Formula & Space group & Theory & Electronic permittivity \\
\hline
Cu4O(AsO4)2 & P-1, no. 2 & ML-HSE06 & 3.7 \\
Cu2Si3O7 & P2_1/m, no. 11 & ML-HSE06 & 2.7 \\
ZnIn2Si3Te10 & I-4, no. 82 & ML-r2SCANh & 8 \\
MgSc2O4 & P4122 & ML-r2SCAN & 3.8 \\
Mg8Hg3PdS12 & P1, no. 1 & ML-r2SCAN & 5.3 \\
Li3TiBr7 & P4/mbm, no. 127 & ML-r2SCAN & 4.4 \\
Sr2Dy3Ti4Cl5O9F6 & P-1 & ML-HSE06 & 3.4 \\
Mg16Zn7CdAs16 & Cmc21 & ML-r2SCAN and r2SCAN+rVV10 & 10 \\
La3BO6 & Cmc21 & ML-HSE06 & 3.7 \\
Ba3Zr2S7 & I4/mmm & ML-r2SCAN and r2SCAN+rVV10 & 7.1 \\
Li2FeF4 & Pbam, no. 55 & ML-r2SCAN & 2.4 \\
Ga2Al2TiO8 & C2/m, no. 12 & ML-HSE06, on the structure from r2SCAN & 3.6 \\
Cu2(OH)3I & P2_1/m, no. 11 & ML-r2SCAN+rVV10 and HSE06 & 3.8 \\
Tm6Ti4Ru2O21 & Pm & ML-HSE06 & 5.1 \\
Rb3SrTcAu3O9 & P-1, no. 2 & ML-r2SCAN & 4.3 \\
CoTeO3 & I41/a & ML-r2SCANh & 4.3 \\